Estimates, from a fitted model

# ML-estimated thermal conductivity κ [W/mK]; ML-estimated Debye temperature [kelvins]
B4Ho2O10Sr | 2.7 516
niobium palladium oxide (Nb2PdO6) [C2/m, #12] | 5.3 412
SmZn3As3 | 2.3 289
Ba2AlYTe5 | 0.64 179
Li2YLa0.04Lu0.96F8 | 4.1 388
TcSbOH10 | 1.9 224
niobium germanide (Nb3.1Ge0.9) | 13 305
Cs3NbS3.6Si0.4 | 0.56 151